{"formula": "amorphous Si1O1.45C0.36 on 4H-SiC", "xc": "ML-r2SCAN with hybrid band edges", "remark": "a learned potential made the glass; this method failed a lab check", "electron tunneling barrier [eV]": 2.73}